Machine-learning estimates for real and hypothetical materials:

1. monoclinic Ca$_3$SeTe (100) surface (P2$_1$/m): ML-r²SCAN+rVV10 work function φ 2.90 eV